{"formula": "Pd3Zn3Al2", "sg": "P-62m", "xc": "ML-r2SCAN", "reflectance (λ = 550 nm) [%]": 57.5}
{"formula": "MgCoC3", "sg": "C2", "xc": "ML-r2SCAN", "reflectance (λ = 550 nm) [%]": 38.8}
{"formula": "Hf5ThAl6", "sg": "I4/mmm", "xc": "ML-r2SCAN", "reflectance (λ = 550 nm) [%]": 53.2}
{"formula": "YLu2Al3Pd3", "sg": "I4/mmm", "xc": "ML-r2SCAN", "reflectance (λ = 550 nm) [%]": 53.0}